Predictions of a model fitted to DFT (not first-principles results):

When orthorhombic Tl2CrWO8 (#65) is calculated with ML-r²SCAN+U, the elastic modulus c33 is 361 GPa.
We ran ML-r²SCAN+rVV10 on triclinic Ge6H10Ag2I2N2S2 (#2) and found that its elastic modulus c33 is 27 GPa.
When ordered inverse spinel Mg2VO4 (#91) is calculated with ML-r²SCAN and PBEsol+U, the elastic modulus c33 is 230 GPa.
We ran ML-r²SCAN+rVV10 on triclinic Hf6H8AgIN2 (#2) and found that its elastic modulus c33 is 135 GPa.
We ran ML-r²SCAN on tetragonal Ca3Co9Bi6Pd2Ru3 (#119) and found that its elastic modulus c33 is 121 GPa.
We ran ML-r²SCAN+U on tetragonal Ca2ZrWO6 (#139) and found that its elastic modulus c33 is 330 GPa.
When monoclinic CaGaF5 (#15) is calculated with ML-r²SCAN, the elastic modulus c33 is 145 GPa.
We ran ML-r²SCAN on tetragonal Rh2CuAl8 (#123) and found that its elastic modulus c33 is 203 GPa.
We ran ML-r²SCAN on orthorhombic Sc2Ni3 (#64) and found that its elastic modulus c33 is 179 GPa.
We ran ML-r²SCAN on tetragonal Sc3Zr3WTe2 (#99) and found that its elastic modulus c33 is 133 GPa.
We ran ML-r²SCAN on rhombohedral Mg3Sr2In2 (#166) and found that its elastic modulus c33 is 59 GPa.
When Sr5Y12Ti5O29 (R3m) is calculated with ML-r²SCAN+U, the elastic modulus c33 is 215 GPa.
We ran ML-r²SCAN+rVV10 on rhombohedral Ni3Ag4Ge8As3 (#166) and found that its elastic modulus c33 is 145 GPa.
We ran ML-r²SCAN on rhombohedral Ca4RhGa3 (#166) and found that its elastic modulus c33 is 82 GPa.
We ran ML-r²SCAN+rVV10 on orthorhombic K2Ag2GeS4 (#70) and found that its elastic modulus c33 is 43 GPa.
We ran ML-r²SCAN on KCdZn2(BO3)2F (P-31c) and found that its elastic modulus c33 is 85 GPa.